# Learned estimates of DFT results (not calculations)

formula & space group & functional & result \\
\hline
orthorhombic GaMn2YBa2O7 & No. 46 & ML-r²SCAN+U & electron effective mass 0.49 mₑ \\
tetragonal CaNa2F4 & No. 139 & ML-r²SCAN+rVV10 & B0 57 GPa \\